Estimates, from a fitted model

# ML-estimated band-gap energy [electronvolts]; ML-estimated Debye temperature [K]
TlAlCr2O8: 2.27, 322
Cs0.9Rb0.1SnIBr2: 1.60, 127
TlRh0.06Cr4.94S8: 0.96, 317
Li2O0.3S0.7: 4.58, 634
LaCd3P2.7Se0.3: 0.90, 256
PdS0.1Se1.9: 0.62, 200
Cs1.5K1.5B3Se10: 2.39, 152
Ga0.85In0.15CuSeS: 1.93, 287